Properties predicted by machine learning for known or invented materials (not first-principles results)

With ML-r²SCAN, we obtain for the (120) surface of V5W5Si6 (space group Amm2) a surface energy of 2.56 J/m2.